# Neural-network predictions for real and hypothetical materials (not simulated directly)

Task: estimate the ML-r²SCAN result for IrY (No. 221).
Answer: estimated band gap 0.00 eV

Task: estimate the ML-r2SCAN, from the Fermi surface result for Au$_{6}$Mo$_{4}$Pd$_{3}$Ta$_{6}$Zn$_{15}$ (No. 44).
Answer: mean plasma frequency 2.57 eV

Task: estimate the ML-r2SCAN+rVV10 result for the (10$\bar{1}$0) surface of hexagonal F$_{6}$GeRb$_{2}$ (No. 186).
Answer: ionization energy 7.99 eV

Q: What does ML-HSE give for Sn substituting for S in IrPS (No. 198) (remark: further charges may be stable)?
A: The transition level above valence band (0/-1) is 1.23 eV.

Task: estimate the ML-r2SCAN+rVV10 result for the Ag(111)/Ca-terminated CaZrO$_{3}$(010) interface (remark: this method failed a lab check).
Answer: work of separation 0.78 J/m²

Task: estimate the ML-r2SCAN+rVV10 result for ZrSe$_{2}$(0001) (P$\bar{3}$m1) with a Cd(0001) (P6$_{3}$/mmc) overlayer (remark: this method failed a lab check).
Answer: work of separation 0.58 J/m²

Task: estimate the ML-r²SCAN result for amorphous Si53Al34Ti13 oxynitride with 7% N (remark: a learned potential made the glass).
Answer: estimated gap with tail states 2.59 eV

Q: What does ML-r2SCAN+rVV10 with HSE06 band edges give for Er(10$\bar{1}$1) (P6$_{3}$/mmc)/ZrO$_{2}$(001) (P4$_{2}$/nmc), coincidence cell 3 (remark: this method failed a lab check; 4f levels left out)?
A: The electron barrier is 0.79 eV.

Task: estimate the ML-r2SCAN with hybrid band edges result for a-Hf$_{0.7}$Ho$_{0.3}$O$_{1.59}$N$_{0.18}$/SiGe (remark: a learned potential made the glass; this method failed a lab check; 4f levels left out).
Answer: electron barrier 1.91 eV

Task: estimate the ML-r²SCAN result for the (001) surface of NaIn3Cr2V2Cl12 (C2).
Answer: ionization energy 4.83 eV

Q: What does ML-r2SCAN+rVV10 give for Br$_{2}$DyLaO$_{2}$ (No. 99)?
A: The mean electron mass is 1.14 m_e.

Task: estimate the ML-r2SCAN+rVV10 with HSE06 band edges result for ScPd$_{3}$(110) (Pm$\bar{3}$m)/SrTiO$_{3}$(100) (Pm$\bar{3}$m) (remark: this method failed a lab check).
Answer: electron barrier 0.25 eV